Machine-learning estimates, not calculations

According to estimated HSE06, Be on Si's site next to a vacancy of Si in sinoite (Si2N2O) (remark: shallow levels aren't counted) has a ε(+1/0) above the valence band maximum of 0.83 eV.